Machine-learning estimates, not calculations

Formula; Method; Remark; Work of separation [J/m²]
Pm-3m FeRh(111) on Fm-3m LiI(100); ML-r2SCAN+rVV10; this method failed a lab check: work of separation; 0.76
Pbcn FeAl3Si2(100) on Im-3m Na(110); ML-r2SCAN+rVV10; -; 1.05
D022 NbGa3(112) grown on tetragonal PtS(112); ML-r2SCAN+rVV10; this method failed a lab check: work of separation; 2.14
cubic LaPt2(110) grown on hexagonal Nb2GaC(0001); ML-r2SCAN+rVV10; -; 4.1
R-3c NdAlO3(10-14) on F-43m InP(110); ML-r2SCAN+rVV10; -; 0.82
orthorhombic Fe3Al2Si4(010) grown on monoclinic SrBi2O4(100); ML-r2SCAN+rVV10; this method failed a lab check: work of separation; 1.14
cubic NiMnSb(111) grown on cubic Nb3Ge(100); ML-r2SCAN+rVV10; -; 3.45
rock-salt PaAs(100) grown on hexagonal TaSi2(0001); ML-r2SCAN+rVV10; -; 2.97
cubic YIr2(110) grown on fcc Cu(110); ML-r2SCAN+rVV10; -; 3.67
rhombohedral Ni3Se2(10-11) grown on cubic Mo3Ga(110); ML-r2SCAN+rVV10; -; 3.24
NiAs-type RhTe(10-10) grown on tetragonal Nb5Si3(110); ML-r2SCAN+rVV10; -; 2.75
P63/mmc MnSb(10-11) on P4/mmm CuAu(110); ML-r2SCAN+rVV10; -; 2.16